Wherever a method is named below, the value is a machine-learned estimate of what it would give, not a calculation or measurement. Some random noise has been added.

The short answer is that the ML-r2SCAN work of separation after relaxation for the Nb(110)-on-fluorite-type BaF2(110) interface carrying Al at 10.4 atoms per nm² (remark: not checked against measurements) is 0.6 J/m².
According to ML-r2SCAN, the relaxed separation work (lower of the values for leaving the impurity on the film or on the substrate) for Al3Sc(111) deposited over an amount of Cl equivalent to 2/3 ML on Zr-ended ZrB2(0001) (aluminium diboride structure) (remark: not checked against measurements) equals 0.05 J/m2.
The ML-r2SCAN+rVV10 result for the relaxed film-substrate work of separation of the Nb(110)/Ti-ended 211 MAX-type Ti2AlN(0001) interface after the addition of an amount of B equivalent to 0.20 ML (remark: this method has passed no lab check, and failed one on pairs that react) is 5.3 J/m2.
The ML-r2SCAN+rVV10 number for the work of adhesion (energy per area to part the interface into relaxed surfaces, leaving the impurity where the energy is lower) of an overlayer of In(101) on rock salt-type TiN(110) with F at 1.06 monolayer coverage at the buried interface (remark: this method has passed no lab check, and failed one on pairs that react) is about 0.7 J/m2.
